Rough figures, taken from calculations and perturbed at random.

Result for a complex of a Ga atom occupying a Sn lattice site and a K atom occupying a Sn lattice site in alpha-tin(II) oxide (P4/nmm), approximate HSE level, complex binding energy (E_F at the CBM, positive if bound): -0.17 eV.
Next is a complex of a Ge atom occupying an Al lattice site and a N vacancy defect in w-aluminium nitride, where approximate r²SCAN puts the complex binding energy ((Ge_Al-Vac_N)′′ from Ge_Al′ + Vac_N′, positive if bound) at about 2.84 eV.
The value we adopt for the approximate HSE complex binding energy (E_F at midgap, positive if bound) of a complex of a Zn atom occupying a Ga lattice site and the H interstitial in monoclinic gallium sesquioxide is about 0.53 eV.
System: Zn on Ga's site next to interstitial Li in beta-Ga2O3 (C2/m); functional: approximate PBE0; complex binding energy ((Zn_Ga-Li_i)• from Zn_Ga× + Li_i•, positive if bound): about 0.04 eV.
Using approximate HSE, we find that the complex binding energy ((As_N-H_i)′ from As_N× + H_i′, positive if bound) for a complex of an As atom occupying a N lattice site and the H interstitial in wurtzite gallium mononitride (P63mc) is 0.53 eV.
Method: approximate HSE; property: complex binding energy ((Hf_Al-N_i)•• from Hf_Al• + N_i•, positive if bound); structure: a complex of a Hf atom occupying an Al lattice site and a native N interstitial in wurtzite aluminium nitride; value: about -0.69 eV.
Approximate HSE puts the complex binding energy (E_F at the VBM, positive if bound) for a complex of a Sb vacancy defect and the H interstitial in zinc-blende gallium(III) antimonide (remark: v_Sb–H_i can rearrange into a lower defect; v_Sb can rearrange into a lower defect) at 1.4 eV.
This section concerns a complex of a Si atom occupying a Hf lattice site and an O vacancy defect in polar orthorhombic hafnium(IV) oxide (Pca21), whose complex binding energy (E_F at the CBM, positive if bound) in approximate HSE is 1.18 eV.
According to approximate HSE, the complex binding energy (E_F at midgap, positive if bound) for a complex of an In atom occupying a Ga lattice site and an In atom occupying a Ga lattice site in cubic gallium monoarsenide equals about -0.4 eV.
The predicted complex binding energy (E_F at the CBM, positive if bound) for a complex of the H interstitial and a native N interstitial in wurtzite aluminium nitride (P63mc) (remark: H_i–N_i(-4) may not be converged), using approximate HSE, is about -0.24 eV.
Evaluating the complex binding energy ((Zr_La-O_i)•• from Zr_La• + O_i•, positive if bound) for a complex of a Zr atom occupying a La lattice site and a native O interstitial in A-type lanthanum sesquioxide with approximate r²SCAN gives 0.26 eV.
Based on approximate HSE, the complex binding energy (E_F at midgap, positive if bound) for a complex of P at a substitutional site and the H interstitial in cubic diamond (carbon) is estimated at about 0.7 eV.
The approximate PBE0 data give the complex binding energy ((S_O-Vac_Si)′′ from S_O× + Vac_Si′′, positive if bound) for a complex of a S atom occupying an O lattice site and a Si vacancy defect in alpha-quartz silicon(IV) oxide (P3221) (remark: the host may rearrange around v_Si(-2)) as about 4.30 eV.
Result for F on O's site next to Ti on Hf's site in HfSiO4 (I41/amd), approximate r²SCAN level, complex binding energy ((F_O-Ti_Hf)• from F_O• + Ti_Hf×, positive if bound): 0.34 eV.
Approximate PBE0 predicts the complex binding energy ((Ca_Al-F_O)′′ from Ca_Al′ + F_O′, positive if bound) for a complex of a Ca atom occupying an Al lattice site and a F atom occupying an O lattice site in corundum (aluminum(III) oxide) to be about 0.42 eV.
Entry for In on Si's site next to Sb on Si's site in diamond cubic Si (Fd-3m): approximate r²SCAN complex binding energy ((In_Si-Sb_Si)× from In_Si′ + Sb_Si•, positive if bound) = 0.6 eV.
Approximate HSE predicts the complex binding energy (E_F at midgap, positive if bound) for a complex of a C atom occupying an As lattice site and a Te atom occupying an As lattice site in cubic gallium monoarsenide to be 0.4 eV.
For Si on Al's site next to Zn on Al's site in alpha-Al2O3 (R-3c) (remark: some electrons of Si_Al–Zn_Al(-4) may be the host's own; Si_Al–Zn_Al(-4) may not be converged; some electrons of Si_Al(-3) may be the host's own), the complex binding energy ((Si_Al-Zn_Al)′′′′ from Si_Al′′′ + Zn_Al′, positive if bound) at the approximate r²SCAN level of theory is about -0.8 eV.
